| Compound | Method | Estimated first layer's gap [eV] |
|---|---|---|
| AlAs₁₋ₓPₓ (x = 0.125)–GaSb heterointerface, (001) orientation, at the in-plane lattice constant of GaAs | ML-HSE06 + SOC | 1.98 |
| InₓGa₁₋ₓN (x = 0.125)–GaAs heterointerface, (0001) orientation, at the in-plane lattice constant of Al₀.₅Ga₀.₅N | ML-HSE06 + SOC | 2.37 |
| ZnS₁₋ₓSeₓ (x = 0.9375)–ZnSe heterointerface, (110) orientation, at the in-plane lattice constant of InP₀.₉₃₇₅Sb₀.₀₆₂₅ | ML-HSE06 + SOC | 1.61 |
| Si–Si₁₋ₓGeₓ (x = 0.25) heterointerface, (001) orientation, at the in-plane lattice constant of Si₀.₅Ge₀.₅ | ML-HSE06 + SOC | 0.77 |
| GaAs₁₋ₓSbₓ (x = 0.75)–InAs₁₋ₓPₓ (x = 0.8125) heterointerface, (001) orientation, at the in-plane lattice constant of InAs | ML-HSE06 + SOC | 0.384 |
| In0.4375Al0.375Ga0.1875As0.875Sb0.125/In0.3125Ga0.6875Sb on GaAs0.1875Sb0.8125(001) | ML-HSE06 + SOC | 0.81 |
| AlAs₁₋ₓPₓ (x = 0.125)–GaAs₁₋ₓPₓ (x = 0.5) heterointerface, (110) orientation, at the in-plane lattice constant of GaAs | ML-HSE06 + SOC | 2.01 |
| InₓAl₁₋ₓAs (x = 0.75)–InAs₁₋ₓPₓ (x = 0.25) heterointerface, (001) orientation, at the in-plane lattice constant of GaSb | ML-HSE06 + SOC | 0.62 |
| AlₓGa₁₋ₓAs (x = 0.5625)–AlₓGa₁₋ₓSb (x = 0.125) heterointerface, (110) orientation, at the in-plane lattice constant of In₀.₃₇₅Al₀.₆₂₅As | ML-HSE06 + SOC | 1.58 |
| AlₓGa₁₋ₓAs (x = 0.6875)–Zn₀.₇₅Cd₀.₁₈₇₅Mg₀.₀₆₂₅Se heterointerface, (001) orientation, at the in-plane lattice constant of GaAs | ML-HSE06 + SOC | 1.98 |
| MgS₁₋ₓTeₓ (x = 0.75)–AlAs₁₋ₓPₓ (x = 0.25) heterointerface, (001) orientation, at the in-plane lattice constant of ZnTe | ML-HSE06 + SOC | 2.57 |
| ZnS₁₋ₓSeₓ (x = 0.75)–GaAs₁₋ₓPₓ (x = 0.25) heterointerface, (001) orientation, at the in-plane lattice constant of GaAs | ML-HSE06 + SOC | 2.39 |
| InₓAl₁₋ₓP (x = 0.25)–Ge heterointerface, (001) orientation, at the in-plane lattice constant of AlAs | ML-HSE06 + SOC | 2.02 |
| In₀.₆₈₇₅Al₀.₃₁₂₅As₀.₃₇₅P₀.₆₂₅–AlₓGa₁₋ₓAs (x = 0.5625) heterointerface, (001) orientation, at the in-plane lattice constant of InP | ML-HSE06 + SOC | 1.56 |
| AlₓGa₁₋ₓAs (x = 0.75)–Al₀.₆₈₇₅Ga₀.₃₁₂₅As₀.₈₇₅P₀.₁₂₅ heterointerface, (001) orientation, at the in-plane lattice constant of Al₀.₈₁₂₅Ga₀.₁₈₇₅As | ML-HSE06 + SOC | 1.97 |
| Al0.5Ga0.5As0.3125P0.6875/Al0.375Ga0.625As on AlP(001) | ML-HSE06 + SOC | 1.98 |
| HgₓZn₁₋ₓS (x = 0.3125)–GaAs heterointerface, (001) orientation, at the in-plane lattice constant of GaAs₀.₅P₀.₅ | ML-HSE06 + SOC | 2.12 |
| HgₓZn₁₋ₓS (x = 0.4375)–ZnSe heterointerface, (001) orientation, at the in-plane lattice constant of InP | ML-HSE06 + SOC | 1.40 |
| CdSe/Zn0.375Cd0.5Mg0.125Se on ZnTe(001) | ML-HSE06 + SOC | 1.37 |
| GaSb–InP₁₋ₓSbₓ (x = 0.5) heterointerface, (110) orientation, at the in-plane lattice constant of GaSb | ML-HSE06 + SOC | 0.58 |
| InP–In₀.₁₂₅Al₀.₆₈₇₅Ga₀.₁₈₇₅As₀.₆₂₅Sb₀.₃₇₅ heterointerface, (001) orientation, at the in-plane lattice constant of In₀.₂₅Al₀.₇₅As | ML-HSE06 + SOC | 1.40 |
| ZnS₁₋ₓSeₓ (x = 0.8125)–GaAs₁₋ₓPₓ (x = 0.1875) heterointerface, (110) orientation, at the in-plane lattice constant of InAs | ML-HSE06 + SOC | 0.92 |
| MgSe₁₋ₓTeₓ (x = 0.8125)–HgₓMg₁₋ₓTe (x = 0.5625) heterointerface, (001) orientation, at the in-plane lattice constant of CdTe | ML-HSE06 + SOC | 2.73 |
| Al0.375Ga0.625Sb/Al0.3125Ga0.6875P on GaAs(001) | ML-HSE06 + SOC | 0.57 |